Estimates, from a fitted model

For each compound: ML-estimated lattice constant a [Å]; ML-estimated shear modulus G [GPa]; ML-estimated formation enthalpy [eV/atom]; ML-estimated highest zone-center phonon frequency [cm⁻¹]; ML-estimated Debye characteristic temperature [K]
Hf3Ti2O9F16 [P63/mmc]: 7.37 20.8 -2.80 1012 280
FHfN [R-3m]: 3.776 89 -2.84 695 410
Ba2CoSi3 [P-62m]: 7.84 28.7 -0.50 439 270
Fe10ZnP3 [P-3m1]: 8.18 65 -0.30 434 400
BiBr5Mn2 [I4/mcm]: 7.76 9.9 -0.97 215 140
EuMnSn [P4/nmm]: 4.612 29.7 -0.51 188 220
SeZr3 [P4/mmm]: 6.54 47.4 -0.85 263 260
Zn0.9Cd0.1S [F-43m]: 5.733 30.7 -1.02 326 320
CdSeO5 [P4/mmm]: 5.389 21.1 -0.81 957 280
B2PRh5 [I4/mcm]: 5.971 70 -0.50 635 330
Gd2Nb3Si4 [P41212]: 7.83 84 -0.81 417 390
CrN2Y [R-3m]: 3.427 135 -1.32 600 620
IrNdSn [F-43m]: 7.42 43.7 -0.84 190 230
Ag6AsClO5 [F-43m]: 8.94 14.7 -0.60 685 190
LiTa0.09Nb0.91O3 [R3c]: 5.311 63 -2.80 879 520
DyKTe2 [R-3m]: 4.478 18.6 -1.58 151 190
Mn4FeGa10.4Ge1.6 [Im-3m]: 7.72 58 -0.20 303 350
Rb2Se0.03S0.97W3O12 [P63]: 8.05 23.1 -2.11 1163 260
Li4Lu5 [R-3m]: 5.681 15.6 -0.02 288 190
AgCrS4Zr [Fd-3m]: 10.06 25.9 -1.10 392 260
GaSb0.41As0.59 [F-43m]: 5.809 40.7 -0.32 261 300
HoZnAsO [P4/nmm]: 3.937 41.8 -2.00 466 300
AsI2 [P-3m1]: 5.397 8.3 -0.12 212 130
BrH3Se [Pa-3]: 7.71 4.31 -0.24 2518 150
Sr2NiH6 [Fm-3m]: 6.51 34.7 -0.47 1660 410
TmVSe4 [I41/amd]: 8.41 19.8 -1.18 332 200
Ce2Au2I [P63/mmc]: 5.002 21.0 -1.06 142 150
CeAl2Cl2 [P4/nmm]: 4.174 27.6 -1.53 372 290
As7PdTa9 [P-6]: 9.11 78 -0.51 287 300
GdSc3Al4O12 [R32]: 7.84 121 -3.73 790 730
RbTbO2 [R-3m]: 3.450 51 -3.00 467 350
LiO2Rh2 [P4/mbm]: 4.984 49.5 -0.99 604 370